These calculated values have been blurred a little, so none is exact

quartz (SiO<sub>2</sub>) (P3<sub>2</sub>21), As-Al pair (As<sub>Si</sub>–Al<sub>Si</sub>) by approximate HSE06 => binding energy (positive if they attract) (Fermi level at mid-gap) 1.22 eV
monoclinic ZrO<sub>2</sub> (P2<sub>1</sub>/c), Cl-Al pair (Cl<sub>O</sub>–Al<sub>Zr</sub>) by approximate HSE06 (remark: the host may rearrange around Al_Zr–Cl_O(+4); the host may rearrange around Al_Zr(+1); the host may rearrange around Cl_O(+3)) => binding energy (positive if they attract) (Al_Zr(+1) + Cl_O(+3) → Al_Zr–Cl_O(+4)) 2.22 eV
o-HfO<sub>2</sub> (Pca2<sub>1</sub>), Si-Sc pair (Si<sub>Hf</sub>–Sc<sub>Hf</sub>) by approximate HSE06 => binding energy (positive if they attract) (Fermi level at mid-gap) 0.63 eV
Si, C-In pair (C<sub>i</sub>–In<sub>Si</sub>) by approximate HSE06 => binding energy (positive if they attract) (In_Si(-1) + C_i(0) → In_Si–C_i(-1)) 0.85 eV
wurtzite AlN (P63mc), B on Al's site next to O on N's site by approximate HSE06 => transition level above valence band (+1/0) 4.99 eV
4H-SiC (P6<sub>3</sub>mc), C-Mg pair (C<sub>i</sub>–Mg<sub>Si</sub>) by approximate HSE06 (remark: Mg_Si–C_i(+2) can rearrange into a lower defect; Mg_Si–C_i can rearrange into a lower defect) => transition level above valence band (+2/+1) 0.6 eV
ordered Hf<sub>0.5</sub>Zr<sub>0.5</sub>O<sub>2</sub> (Pc), Sc-Mg pair (Sc<sub>Hf</sub>–Mg<sub>Hf</sub>), long-range-ordered alloy by approximate HSE06 (remark: the host may rearrange around Mg_Hf–Sc_Hf(0)) => transition level below conduction band (0/-1) 4.83 eV
bixbyite In<sub>2</sub>O<sub>3</sub> (Ia-3), migration of the Al interstitial, 3+ charge state by approximate r2SCAN => migration barrier (in all three dimensions) 1.64 eV